ML-r²SCAN gives the (120) Ge1 Hf3 surface (P4_2/n) a N adsorption energy (r2SCAN) of -3.26 eV.

ML-r²SCAN gives the (11-21) N1 Nd5 Sn3 surface (P6_3/mcm) a surface formation energy of 1.00 J/m2.

ML-r2SCAN+rVV10 with HSE06 band edges gives H_i in In5 Mg3 P3 S8 Te1 (R3m) (in the growth that favours it most) (remark: further charges may be stable) an energy of defect formation with the Fermi level at the gap centre of 1.21 eV.

ML-r2SCAN+rVV10 with HSE06 band edges gives an Al(110) contact to La2Zr2O7(110) (remark: this method failed a lab check) an n-type Schottky barrier of 1.25 eV.

ML-r2SCAN+D4 gives Li6 Te14 V7 (P-3m1) an estimated energy band gap of 0.00 eV.

ML-RPBE gives the (010) surface of Cu3V4Te8 (Cm) a N adsorption energy (RPBE) of 0.49 eV.

ML-r²SCAN gives Li2CeAs2 (P-3m1) a static dielectric constant κ of 22.0.

ML-HSE06 with spin–orbit coupling predicts that the Hg0.5Cd0.3125Mg0.1875Se/InP1−xSbx (x = 0.4375) interface, (001) orientation, at the in-plane lattice constant of InAs (remark: this method failed a lab check) has a VBO (Hg0.5Cd0.3125Mg0.1875Se relative to InP0.5625Sb0.4375) of -0.78 eV.

ML-r2SCAN+rVV10 with HSE06 band edges predicts that Fm-3m NbN(100) on Fm-3m CaS(100), fit 2 (remark: this method failed a lab check) has an n-type Schottky barrier of 0.63 eV.

ML-r²SCAN gives ordered Zn0.5Cd0.5S (Cmcm) a bulk elastic modulus of 65 GPa.

ML-r²SCAN gives amorphous Ga81Zn13Si6 oxide (remark: a learned potential made the glass) a low-frequency dielectric constant of 10.9.

ML-r²SCAN predicts that the (010) surface of Y6Au5Sn (Cmmm) has a surface formation energy of 1.01 J/m2.

ML-r²SCAN gives the (001) Ni1 Pt1 Ti2 surface (Pmmn) a surface formation energy of 1.89 J/m2.

ML-r²SCAN gives O1 Pt3 (R32) a resistivity ρ at 300 K of 41.3 μΩ cm.

ML-r²SCAN gives Ba1 Co1 Fe7 Mn1 Ni5 P6 (R3) a shear modulus G of 73 GPa.

ML-HSE06 predicts that the (0001) Sb4 Si1 Te7 surface (P-3m1) (from the bulk band edges) has a VBM depth below vacuum of 4.59 eV.